Predictions of a model fitted to DFT (not calculations)

compound	symmetry	functional	α_dir(589 nm) [per μm]
Cs2 Ni1 Te3	Cmcm	ML-r²SCAN+rVV10 shifted to the HSE06 gap	32.7
I6 Po1 Tl2	Fm-3m	ML-r²SCAN shifted to the HSE06 gap + spin-orbit coupling	10.0
Ca1 O6 Rh1 Te2	P21/c	ML-r²SCAN shifted to the HSE06 gap	1.2
As1 Cs1 Pb1	R3m	ML-r²SCAN+rVV10 shifted to the HSE06 gap	19.2
O1 S4 Sr5	I4	ML-r²SCAN+rVV10 shifted to the HSE06 gap	0.0
Ag1 F5 O1 Rb2 Ti1	I4mm	ML-r²SCAN shifted to the HSE06 gap	0.0
Ba1 Nb1 O6 Sc1 Zn1	P21/c	ML-r²SCAN shifted to the HSE06 gap	0.0
I6 Tl4 Zn1	P4/mnc	ML-r²SCAN+rVV10 shifted to the HSE06 gap	0.0
Ca1 Co4 Cu4 F24 Mg3	C2/m	ML-r²SCAN+U shifted to the HSE06 gap	0.0
Hf1 N4 Zn4	C2/m	ML-r²SCAN shifted to the HSE06 gap	2.9
Cu1 K4 P2 S8	Ibam	ML-r²SCAN+rVV10 shifted to the HSE06 gap	0.4
Ge1 O3 Y1	C2/c	ML-r²SCAN shifted to the HSE06 gap	0.0
At2 Br2 Ca1 Cs2	I4/mmm	ML-r²SCAN shifted to the HSE06 gap + spin-orbit coupling	0.0
Tm2SiS5	P21/c	ML-r²SCAN shifted to the HSE06 gap	0.0
Al1 Ba3 Cl1 Te4	Pnma	ML-r²SCAN+rVV10 shifted to the HSE06 gap	0.0
Br1 La1 Nb2 O7 Zn1	P4/mmm	ML-r²SCAN shifted to the HSE06 gap	0.0
Be3 Bi4 Cd1 Cl4 O8	Fmm2	ML-r²SCAN shifted to the HSE06 gap	0.0
Fe8 O12 Pr7 Se8 Y1	P2/c	ML-r²SCAN shifted to the HSE06 gap	0.0
Ag2TiF6 (silver hexafluorotitanate)	P-3m1	ML-r²SCAN shifted to the HSE06 gap	0.0
Ag1 Nb1 O6 W1	P-31c	ML-r²SCAN shifted to the HSE06 gap	0.0
Al1 Br24 F4 Fe3 Li16	P-1	ML-r²SCAN+U+rVV10 shifted to the HSE06 gap	0.0
CaPb2SnCl8	P63/m	ML-r²SCAN+rVV10 shifted to the HSE06 gap	0.0
B2 O6 Sr1 Ti1	P-1	ML-r²SCAN shifted to the HSE06 gap	0.0
In2H2BrF	I4/mmm	ML-r²SCAN+rVV10 shifted to the HSE06 gap	0.0